Values estimated by a neural network for real and hypothetical materials

formula	method	remark	elastic modulus [GPa]
melt-quenched amorphous C–H (85 at.% C and 15 at.% H, density 2.340 g/cm³)	ML-r²SCAN+rVV10	a learned potential made the glass	305
melt-quenched amorphous Ti0.73Ga0.16Te0.11O1.92	ML-r²SCAN+rVV10	a learned potential made the glass	105
melt-quenched amorphous HfLaOxNy (Hf:La = 61:39, O:N = 68:32)	ML-r²SCAN+rVV10	a learned potential made the glass	113
melt-quenched amorphous H34Si9Ta57 (density 2.154 g/cm³)	ML-r²SCAN+rVV10	a learned potential made the glass	180
melt-quenched amorphous C40H42Ni18 (density 2.298 g/cm³)	ML-r²SCAN+rVV10	a learned potential made the glass	197
a-Co45Nb16Ni27W12	ML-r2SCAN	a learned potential made the glass; the modulus is about 15% above a fully relaxed glass's	159
melt-quenched amorphous BAlYOxNy (B:Al:Y = 59:35:6, O:N = 59:41)	ML-r²SCAN+rVV10	a learned potential made the glass	113
amorphous Ge31Te30Sb39	ML-r²SCAN+rVV10	a learned potential made the glass	31
amorphous Al56Ti44 oxide	ML-r²SCAN+rVV10	a learned potential made the glass	144
melt-quenched amorphous SiCaOxNy (Si:Ca = 87:13, O:N = 41:59)	ML-r²SCAN+rVV10	a learned potential made the glass	156
melt-quenched amorphous Te0.61La0.3Al0.09O1.805	ML-r²SCAN+rVV10	a learned potential made the glass	49
melt-quenched amorphous Ga41Se19Sn13Te27	ML-r²SCAN+rVV10	a learned potential made the glass	39
melt-quenched amorphous BSiOxNy (B:Si = 91:9, O:N = 67:33)	ML-r²SCAN+rVV10	a learned potential made the glass	65
melt-quenched amorphous SiYAlOxNy (Si:Y:Al = 69:28:3, O:N = 77:23)	ML-r²SCAN+rVV10	a learned potential made the glass	109
amorphous Si51C49 at 2.505 g/cm³	ML-r²SCAN+rVV10	a learned potential made the glass	226
amorphous Zn56In44 oxide	ML-r²SCAN+rVV10	a learned potential made the glass	100
amorphous Nb40Se60	ML-r²SCAN+rVV10	a learned potential made the glass	51
amorphous Ge33Zn27Si25Ga15 oxide	ML-r²SCAN+rVV10	a learned potential made the glass	70
melt-quenched amorphous Y0.55Zr0.45O1.725	ML-r²SCAN+rVV10	a learned potential made the glass	126
melt-quenched amorphous W0.56Ba0.36Ti0.08O2.2	ML-r²SCAN+rVV10	a learned potential made the glass	37
melt-quenched amorphous In0.53Ta0.26Sn0.21O1.865	ML-r²SCAN+rVV10	a learned potential made the glass	109
melt-quenched amorphous Ge12S79Sn9	ML-r²SCAN+rVV10	a learned potential made the glass	14
melt-quenched amorphous PLaBOxNy (P:La:B = 37:37:26, O:N = 50:50)	ML-r²SCAN+rVV10	a learned potential made the glass	84
melt-quenched amorphous Ta15Te85	ML-r²SCAN+rVV10	a learned potential made the glass	22